Machine-learning estimates for materials that may not exist (not first-principles results)

ML-r²SCAN run on Zn5Ga2O8 in R3m, No. 160 finished: bulk elastic modulus = 161 GPa
ML-r²SCAN run on W2Mo2C3 in P6_3/mmc, No. 194 finished: rigidity modulus = 199 GPa
ML-r²SCAN+D3 run on amorphous As35Sb6Te59 (remark: a learned potential made the glass) finished: predicted electronic band gap ignoring tail states = 0.97 eV
ML-r²SCAN with HSE06 band edges run on Rb5Sb3As2O15 in P2_1/m, No. 11, antisite Rb on the Sb sublattice (Rb_{Sb}), in the growth that favours it most (remark: further charges may be stable) finished: energy of defect formation with the Fermi level at the gap centre = 4.81 eV
ML-r²SCAN run on Cs2Ca3Gd2C2O11 in P1, No. 1 finished: me* = 2.40 m₀
ML-r²SCAN run on Nb6Al2Zn2CrFe in Cmcm, No. 63 finished: predicted band-gap energy = 0.00 eV
ML-r²SCAN run on Pd15P2 in R-3, No. 148, pair of P_Pd and Pd_P antisite defects, charge: 0 finished: formation energy of a pair of neighbouring anti-site defects = 2.13 eV
ML-r²SCAN+rVV10 run on Hg4TeO3(11-20) surface in R3m, No. 160 finished: surface formation energy = 0.29 J/m^2
ML-r²SCAN+rVV10 with HSE06 band edges run on graphite/1L-GaTe contact (remark: this method failed a lab check) finished: n-type barrier height = 1.05 eV
ML-r²SCAN run on Co5Ge3(151) surface in Cmmm, No. 65 finished: r²SCAN ΔE_ads(N) = -0.26 eV
ML-r²SCAN+rVV10 run on CsCl-type LiTl(111) on a cubic C(110) substrate, coincidence cell 4 (remark: this method failed a lab check) finished: work of separation = 2.25 J/m^2
ML-HSE06 run on a-GaGeSiS (atomic ratio Ga:Ge:Si:S = 16:18:10:56) (remark: a learned potential made the glass) finished: predicted electronic band gap ignoring tail states = 2.74 eV